# ML estimates for materials that may not exist (not simulated directly)

crystal & symmetry & case & theory & remark & result \\
\hline
a-Al$_{0.54}$Si$_{0.46}$O$_x$N$_y$ (N/(N+O) = 0.17) & - & - & an ML model of a learned potential & - & ρ$_{mass}$ 2.70 g/cc \\
Ni4O(PO4)2 & P-1 & - & ML-r²SCAN+U & - & m$_h$* 11.7 m_e \\
Mn3Zn4In10Ga5Cu8O45 & P21 & - & ML-r²SCAN+U+rVV10 & - & bulk modulus 170 GPa \\
SrZn4Ga3 & P4/mmm & - & ML-r2SCAN & - & bulk modulus 64 GPa \\
KNbO3/K0.5Na0.5Ta0.75Nb0.25O3 on SrSnO3(001) & - & - & an ML model of a dielectric-dependent hybrid with spin–orbit coupling & this method failed a lab check & ΔE$_v$ (first layer relative to the second layer) 0.15 eV \\
ordered Zn$_{0.5}$Cd$_{0.5}$Te$_{0.25}$Se$_{0.75}$ & C2, #5 & substitutional magnesium on the zinc site (MgZn) & ML-DD-RSH-CAM & further charges may be stable & E(0/-) - E$_{VBM}$ 2.65 eV \\
interface of β-(In$_x$Ga$_{1-x}$)$_2$O$_3$ (x = 0.25) with β-Al$_{0.75}$In$_{0.5}$Ga$_{0.75}$O$_3$ grown on β-AlIn$_{0.25}$Ga$_{0.75}$O$_3$(001) & - & - & an ML model of a dielectric-dependent hybrid with spin–orbit coupling & this method failed a lab check & ΔE$_c$ (second layer relative to the first layer) 0.38 eV \\
interface of In$_{0.5}$Al$_{0.5}$As$_{0.5625}$P$_{0.4375}$ with In$_x$Ga$_{1-x}$As (x = 0.3125) grown on AlP$_{0.3125}$Sb$_{0.6875}$(001) & - & - & ML-HSE06 with spin–orbit coupling & this method failed a lab check & ΔE$_c$ (second layer relative to the first layer) -0.68 eV \\
Hf2Pd on AlSb(001) & - & - & ML-r²SCAN with HSE06 band edges & this method failed a lab check & Φ$_{Bn}$ 0.90 eV \\
AlFe$_3$Mo$_4$S$_{12}$ (aluminum iron molybdenum sulfide) & R$\bar{3}$m, #166 & - & ML-r²SCAN, from the Fermi surface & - & mean free-carrier plasma frequency ω$_{pl}$ 0.58 eV \\
Bi$_2$O$_6$S & Fmmm, #69 & - & ML-r2SCAN & - & bulk modulus 111 GPa \\
Mg2GeSiAs4 & R-3m & (10-17) surface & ML-PBEsol & - & E$_{surf}$ 0.43 J m⁻² \\